Machine-learning estimates, not calculations

ML-estimated HSE06 run on zinc-blende GaAs, O_As-O_As pair finished: binding energy (positive if they attract) (between neutral defects) = 1.29 eV
estimated HSE06 run on β-Ga2O3 [C2/m], B on Ga's site next to Zn on Ga's site finished: binding energy (positive if they attract) (between neutral defects) = 0.44 eV